ML-r2SCAN meta-GGA predicts that MgIn2PdO6 [R3, rhombohedral] has a maximum thickness-shear-mode (TSM) coupling coefficient k² of 1.9 %.

ML-r2SCAN meta-GGA predicts that Rb4Ti4ICl3O24 [P21, monoclinic] has a maximum thickness-shear-mode (TSM) coupling coefficient k² of 2.1 %.

ML-r²SCAN+U and HSE06 predicts that MgSrV4O12 [C2, monoclinic] has a maximum thickness-shear-mode (TSM) coupling coefficient k² of 1.3 %.

ML-PBEsol+U predicts that BaScCuFeO5 [P4mm] has a maximum thickness-shear-mode (TSM) coupling coefficient k² of 10.9 %.

ML-r2SCAN meta-GGA predicts that SrSnGe2O7 [C2, monoclinic] has a maximum thickness-shear-mode (TSM) coupling coefficient k² of 8.3 %.

ML-r2SCAN meta-GGA predicts that K3NO3 [P213, cubic] has a maximum thickness-shear-mode (TSM) coupling coefficient k² of 0.6 %.

ML-r2SCAN meta-GGA predicts that Bi4V2S11 [Cm, monoclinic] has a maximum thickness-shear-mode (TSM) coupling coefficient k² of 11.8 %.

ML-r²SCAN+rVV10 and r²SCAN gives MnGa4Se7 [P212121, orthorhombic] a maximum thickness-shear-mode (TSM) coupling coefficient k² of 0.1 %.

ML-r²SCAN+rVV10 and r²SCAN predicts that Ca2ZnBi2 [Cmc21, orthorhombic] has a maximum thickness-shear-mode (TSM) coupling coefficient k² of 28.2 %.

ML-r2SCAN meta-GGA predicts that KNaCrO4 [P3m1] has a maximum thickness-shear-mode (TSM) coupling coefficient k² of 6.3 %.

ML-r2SCAN meta-GGA predicts that Al4SnO7 [P-4] has a maximum thickness-shear-mode (TSM) coupling coefficient k² of 7.7 %.

ML-r2SCAN meta-GGA gives Zr15V2W31O128 [R3, rhombohedral] a maximum thickness-shear-mode (TSM) coupling coefficient k² of 0.9 %.